All results below come from a machine-learned surrogate that estimates what the named method would give; none is a calculation or measurement. Some random noise has been added.

Property: binding energy (positive if they attract) (between neutral defects); system: Br on O's site next to Y on Ga's site in β-Ga2O3 (C2/m); surrogate HSE06 value: about 0.28 eV.
The surrogate HSE06 functional places the association energy (neutral pair from neutral constituents, positive = bound) for the O_i–H_As complex in CuAu-I ordered In0.5Ga0.5As (atomically ordered alloy) at about 2.6 eV.
Using surrogate HSE06, we find that the pair binding energy for neutral defects (positive means attraction) for the vacancy–Be complex (v_Ga–Be_Ga) in monoclinic InGaZnO4 (IGZO) (P2/m, ordered alloy phase) is about -0.1 eV.
In this work, the neutral-pair binding energy for Sr occupying one Mo site next to substitutional C on the Mo site in monolayer MoS₂ at the surrogate HSE06 level is about 1.6 eV.
Note on Si on Ga's site next to interstitial N in CuAu-I ordered InGaAs2 (P-4m2, an ordered alloy): association energy (neutral defects, > 0 is attractive) with surrogate HSE06 is 1.8 eV.
Our surrogate HSE06 estimate of the pair binding energy for neutral defects (positive means attraction) for Zr at an interstitial site complexed with C at an interstitial site in 2H-tungsten diselenide is 2.61 eV.
The predicted Eb (> 0 is attractive) for neutral pair from neutral constituents for a Pt interstitial defect paired with a Sc substitutional on B in zinc blende BAs, using surrogate HSE06, is 3.14 eV.
We consider Cl on As's site next to Mg on B's site in cubic BAs (F-43m), for which the surrogate HSE06 binding energy of the complex for neutral pair from neutral constituents (positive means attraction) is 3.2 eV.
For reference, the surrogate HSE06 association energy (neutral pair from neutral constituents, isolated defects minus complex) for a complex of Y replacing Ca and Zr replacing Ca in cubic CaF₂ is 0.1 eV.
Note on interstitial F next to interstitial Li in CuAu-I ordered InGaAs2 (P-4m2, an ordered alloy): binding energy (positive if they attract) (between neutral defects) with surrogate HSE06 is 0.7 eV.
Modelling a B-for-Be substitution paired with Li in an interstitial position in wurtzite beryllium oxide with surrogate HSE06, one finds that the binding energy Eb (> 0 is attractive) for neutral pair from neutral constituents is 1.45 eV.
For monolayer MoS₂ with an adsorbed Hf atom sitting right next to the Sn-on-Mo substitution, the defect-pair binding energy (all species neutral, positive for attraction) at the surrogate HSE06 level of theory is 5.3 eV.
